Approximate values: calculated results with some random noise added.

The short answer is that the approximate HSE06 with spin–orbit coupling hole barrier from the first layer into the second for GaAs/GaAs0.8125Sb0.1875 on Al0.875Ga0.125As(001) is about -0.32 eV.
As for Bi in place of As at the interface of Al0.5Ga0.5As on GaAs(001) (1.56×10¹⁴ per cm²), the segregation energy (from the interior of Al0.5Ga0.5As) with approximate r2SCAN comes out at -0.2 eV.
Checked the approximate r2SCAN upper bound on the migration barrier (in all three dimensions) for interstitial Au diffusion in hexagonal gallium(III) nitride (GaN) (P6_3mc, No. 186, wurtzite, q = +1) and got about 1.4 eV.
Modelling the Zn-S pair (Zn_Ga–S_P) in cubic gallium(III) phosphide with approximate HSE06, one finds that the binding energy (positive if they attract) (between neutral defects) is about 3.4 eV.
For reference, the approximate r2SCAN+rVV10 with HSE06 band edges hole barrier from the lower sheet into the upper for monolayer ZrSSe stacked on monolayer WSe2 (remark: this method failed a lab check: barrier for holes) is about 1.04 eV.
For N on O's site next to Ta on Hf's site in HfO2 (Pca21), the lowest energy found relative to the nearest pair (charge 0, 4.0 Å apart) expected from approximate r2SCAN is about 0.68 eV.
With the approximate HSE06 functional, the top of the highest hop in which the guest moves for vacancy-mediated Sn diffusion on the Zn sublattice in cubic zinc sulphide (ZnS) (F-43m, No. 216, zinc-blende, q = 0) works out to 1.6 eV.
The binding energy (positive if they attract) (Ge_Ga(+1) + v_Ga(0) → Ge_Ga–v_Ga(+1)) that approximate PBE0 assigns to the vacancy-Ge pair (Va_Ga–Ge_Ga) in monoclinic gallium(III) oxide (remark: the host may rearrange around Ge_Ga–v_Ga(+1); v_Ga can rearrange into a lower defect) is about -0.21 eV.
If you need the metastable transition level below conduction band (-1/-2) for the N-Ge pair (N_O–Ge_Zr) in monoclinic zirconium dioxide, approximate HSE06 gives 0.4 eV.
The approximate r2SCAN number for the lowest energy found relative to the nearest pair (charge +4, 4.76 Å apart) of the vacancy-vacancy pair (Va_O–Va_O) in tetragonal rutile stannic oxide (remark: v_O–v_O(+4) may not be converged) is 0.06 eV.
Approximate r2SCAN energy relative to the main interface site (in place of Ge, in the first atomic layer of Ge) for the Ge/Si0.25Ge0.75(001) heterojunction with an interfacial Ge or Si atom replaced by Al (1.59×10¹⁴ cm⁻²) (remark: the alloy is an ordered stand-in): 0.01 eV.
